Estimated by a model fitted to DFT

Calculations on the (As<sub>O</sub>–H<sub>i</sub>) defect complex in quartz (SiO<sub>2</sub>) in P3<sub>2</sub>21 with ML-estimated HSE06 (remark: shallow levels aren't counted) yield a transition level (2-/0) above E<sub>v</sub> of 6.9 eV.
Calculations on diffusion of Ga-site W via Ga vacancies in wurtzite GaN in P6<sub>3</sub>mc (2- charge state) with ML-r²SCAN yield a migration barrier of 2.74 eV.
Calculations on diffusion of Si-site Ti via Si vacancies in 3C-SiC in F-43m (1+ charge state) with surrogate r²SCAN yield a migration barrier of 5.66 eV.
Calculations on the (As<sub>La</sub>–Li<sub>i</sub>) defect complex in A-type La<sub>2</sub>O<sub>3</sub> with ML-HSE06 yield an association energy for As<sub>La</sub>′′ + Li<sub>i</sub><sup>•</sup> ⇌ (As<sub>La</sub>–Li<sub>i</sub>)′ (positive if bound) of 0.9 eV.
Calculations on Ru<sub>i</sub> diffusion in tetragonal ZrO<sub>2</sub> in P4<sub>2</sub>/nmc (neutral charge state) with surrogate r²SCAN yield a migration barrier of 1.83 eV.
Calculations on the (Se<sub>Si</sub>–Cu<sub>i</sub>) defect complex in diamond cubic Si in Fd-3m with ML-estimated HSE06 (remark: shallow levels aren't counted) yield a donor level (0/+) above E<sub>v</sub> of 0.89 eV.
With surrogate r²SCAN, we obtain for Re<sub>i</sub> diffusion in wurtzite ZnO in P6<sub>3</sub>mc (2+ charge state) a migration barrier of 1.12 eV.
Calculations on the (P<sub>Ga</sub>–V<sub>O</sub>) defect complex in monoclinic Ga<sub>2</sub>O<sub>3</sub> with surrogate HSE06 yield an association energy for P<sub>Ga</sub><sup>••</sup> + V<sub>O</sub><sup>×</sup> ⇌ (P<sub>Ga</sub>–V<sub>O</sub>)<sup>••</sup> (positive if bound) of 0.01 eV.
With surrogate HSE06, we obtain for the (Ca<sub>Hf</sub>–K<sub>i</sub>) defect complex in monoclinic HfO<sub>2</sub> in P2<sub>1</sub>/c an association energy for neutral pair from neutral constituents (positive if bound) of 4.6 eV.
With ML-HSE06, we obtain for the (Ga<sub>Ge</sub>–Ni<sub>i</sub>) defect complex in diamond-cubic Ge in Fd-3m (remark: shallow levels aren't counted) an acceptor ionization energy (-/0) of 0.28 eV.
Calculations on interstitial vanadium diffusion in zinc-blende GaP in F-43m (3+ charge state) with ML-estimated r²SCAN yield a migration barrier of 1.54 eV.
Calculations on the (C<sub>P</sub>–Hf<sub>In</sub>) defect complex in zinc-blende InP in F-43m with surrogate HSE06 yield an association energy for n-type limit, E<sub>F</sub> = E<sub>c</sub> (positive if bound) of 0.42 eV.